ML estimates for real and hypothetical materials (not calculations).

When Mg4PdCo (I422, tetragonal) is calculated with ML-r2SCAN meta-GGA, the estimated band-gap energy is 0.00 eV.
When the (-211) surface of Tl2SiSe3 (P-1) (from the bulk band edges) is calculated with ML-HSE06 hybrid DFT, the ionisation energy is 5.32 eV.